Estimated by a model fitted to DFT

formula; functional; remark; result
CoGa (110) (Pm-3m)/ZrAl3 (001) (I4/mmm); ML-predicted r2SCAN+rVV10; -; ideal work of separation (W_sep) 3.2 J m-2
PrHg (111) (Pm-3m)/Sr3SiO5 (110) (P4/ncc); ML-predicted r2SCAN+rVV10; this method failed a lab check: work of separation; ideal work of separation (W_sep) 1.6 J m-2
SrAgP (10-12) (P63/mmc)/HfSe2 (0001) (P-3m1); ML-predicted r2SCAN+rVV10; -; ideal work of separation (W_sep) 0.7 J m-2
HfIr3 (110) (Pm-3m)/Bi2In4S9 (100) (P21/m); ML-predicted r2SCAN+rVV10; this method failed a lab check: work of separation; ideal work of separation (W_sep) 1.9 J m-2
Hf2Si (101) (I4/mcm)/Ti4O5 (100) (I4/m); ML-predicted r2SCAN+rVV10; -; ideal work of separation (W_sep) 3 J m-2
Ni2Ge (101) (Pnma)/CdSe (0001)A (P63mc); ML-predicted r2SCAN+rVV10; this method failed a lab check: work of separation; ideal work of separation (W_sep) 1.1 J m-2
IrO2 (101) (P42/mnm)/Mo (110) (Im-3m); ML-predicted r2SCAN+rVV10; -; ideal work of separation (W_sep) 5 J m-2
Imm2 Cu2GeTe3(010) on Pm-3m ScPd3(100); ML-predicted r2SCAN+rVV10; -; ideal work of separation (W_sep) 1.9 J m-2
Ta2N (0001) (P-31m)/AlTi4N3 (0001) (P63/mmc); ML-predicted r2SCAN+rVV10; -; ideal work of separation (W_sep) 6.7 J m-2
Si (100) (Fd-3m)/Mg3NF3 (100) (Pm-3m); ML-predicted r2SCAN+rVV10; -; ideal work of separation (W_sep) 1.1 J m-2
Im-3m Na(111) on Fm-3m PbF2(110); ML-predicted r2SCAN+rVV10; this method failed a lab check: work of separation; ideal work of separation (W_sep) 0.7 J m-2
MoB2 (10-11) (R-3m)/SrAg5 (10-10) (P6/mmm); ML-predicted r2SCAN+rVV10; -; ideal work of separation (W_sep) 2.5 J m-2
Ti4O5 (101) (I4/m)/BaCu4S3 (010) (Cmcm); ML-predicted r2SCAN+rVV10; this method failed a lab check: work of separation; ideal work of separation (W_sep) 1.7 J m-2
YNi2 (111) (Fd-3m)/Ni3P (110) (I-4); ML-predicted r2SCAN+rVV10; -; ideal work of separation (W_sep) 3.1 J m-2
Pm-3m Cu3Au(100) on I41/amd Mo2N(001); ML-predicted r2SCAN+rVV10; -; ideal work of separation (W_sep) 3.1 J m-2
ZrRu (100) (Pm-3m)/MgSiAs2 (110) (I-42d); ML-predicted r2SCAN+rVV10; this method failed a lab check: work of separation; ideal work of separation (W_sep) 3.3 J m-2
P6/mmm VB2(10-11) on Im-3m W(100); ML-predicted r2SCAN+rVV10; -; ideal work of separation (W_sep) 4.8 J m-2
Fm-3m Cu(100) on Cmc21 Ge2ON2(010); ML-predicted r2SCAN+rVV10; this method failed a lab check: work of separation; ideal work of separation (W_sep) 2 J m-2
Sr (0001) (P63/mmc)/YAg (100) (Pm-3m); ML-predicted r2SCAN+rVV10; -; ideal work of separation (W_sep) 1.7 J m-2
ScSe (100) (Fm-3m)/CuSe2 (101) (Pnnm); ML-predicted r2SCAN+rVV10; -; ideal work of separation (W_sep) 1.9 J m-2
Ir3Si4 (100) (Pnma)/VB (010) (Cmcm); ML-predicted r2SCAN+rVV10; -; ideal work of separation (W_sep) 4.8 J m-2
Ti6Ge5 (010) (Ibam)/InI (001) (Cmcm); ML-predicted r2SCAN+rVV10; this method failed a lab check: work of separation; ideal work of separation (W_sep) 1.1 J m-2
P4/mbm Mo3B2(201) on Pm-3n Mo3Ge(110); ML-predicted r2SCAN+rVV10; -; ideal work of separation (W_sep) 4.8 J m-2
Mo2N (001) (I41/amd)/K2PdCl4 (001) (P4/mmm); ML-predicted r2SCAN+rVV10; this method failed a lab check: work of separation; ideal work of separation (W_sep) 1.3 J m-2
I41md TaAs(001) on F-43m BAs(110); ML-predicted r2SCAN+rVV10; this method failed a lab check: work of separation; ideal work of separation (W_sep) 3.5 J m-2
Cmcm TiSi2(001) on Fm-3m TbAs(100); ML-predicted r2SCAN+rVV10; -; ideal work of separation (W_sep) 1.3 J m-2
Cr3C (011) (Pnma)/NiSb (10-10) (P63/mmc); ML-predicted r2SCAN+rVV10; -; ideal work of separation (W_sep) 3.1 J m-2
V(110) on LaScO3(100) (orthorhombic perovskite structure); ML-predicted r2SCAN+rVV10; this method failed a lab check: a work of adhesion's change between two substrates; separation work 2.5 J m-2
Rh (111) (Fm-3m)/Mo2B (211) (I4/mcm); ML-predicted r2SCAN+rVV10; -; ideal work of separation (W_sep) 5.5 J m-2
Ca (111) coating on RuSi (110); ML-predicted r2SCAN+rVV10; this method has passed no lab check, and failed one on pairs that react; separation work 2.2 J m-2
TaN (100) (Fm-3m)/AgI (110) (F-43m); ML-predicted r2SCAN+rVV10; this method failed a lab check: work of separation; ideal work of separation (W_sep) 0.8 J m-2
CoSi (111) (P213)/ScPt3 (111) (Pm-3m); ML-predicted r2SCAN+rVV10; -; ideal work of separation (W_sep) 3.7 J m-2